ML-DFT-r2SCAN gives Ca2Cr6Ga3 (No. 167) a bulk resistivity at room temperature of 113 μΩ cm.

ML-DFT-r2SCAN gives Pr8Ni2B3Ir6W (P-42m) a bulk resistivity at room temperature of 95 μΩ cm.

ML-DFT-r2SCAN predicts that Sc4Ru3Sn (No. 166) has a bulk resistivity at room temperature of 19.2 μΩ cm.

ML-DFT-PBEsol gives MgSc12Cu2Ge (No. 44) a bulk resistivity at room temperature of 183 μΩ cm.

ML-DFT-PBEsol predicts that RaGa3Pd15Au (P-62m) has a bulk resistivity at room temperature of 29.2 μΩ cm.

ML-DFT-r2SCAN gives Ba12SrZn2In6Ga (No. 119) a bulk resistivity at room temperature of 197 μΩ cm.

ML-DFT-r2SCAN gives Hf5Si3N (No. 193) a bulk resistivity at room temperature of 62 μΩ cm.

ML-DFT-r2SCAN gives Cu2Bi (No. 114) a bulk resistivity at room temperature of 18.7 μΩ cm.

ML-DFT-r2SCAN gives Y3Ag4Pd3 (No. 155) a bulk resistivity at room temperature of 27.4 μΩ cm.

ML-DFT-PBEsol predicts that ScCrS4 (No. 119) has a bulk resistivity at room temperature of 80 μΩ cm.

ML-DFT-r2SCAN gives La4PtSn (No. 11) a bulk resistivity at room temperature of 195 μΩ cm.

ML-DFT-PBEsol gives DyCuAu (No. 107) a bulk resistivity at room temperature of 14.0 μΩ cm.

ML-DFT-r2SCAN gives CuSiP2 (No. 122) a bulk resistivity at room temperature of 30.5 μΩ cm.

ML-DFT-r2SCAN predicts that V4AsO3 (No. 139) has a bulk resistivity at room temperature of 61 μΩ cm.

ML-DFT-r2SCAN gives CoPt3V4 (Im-3m) a bulk resistivity at room temperature of 28.1 μΩ cm.

ML-DFT-r2SCAN gives MnIr (No. 51) a bulk resistivity at room temperature of 20.9 μΩ cm.